Estimates for ideal, clean interfaces

{"compound": "P-6m2 WN(10-10) on Fm-3m Pd(100)", "method": "ML-predicted r2SCAN+rVV10", "W_sep [J/m2]": 2.2}
{"compound": "tetragonal Sn(110) on a D019 Ti3Al(10-10) substrate", "method": "ML-predicted r2SCAN+rVV10", "W_sep [J/m2]": 2.9}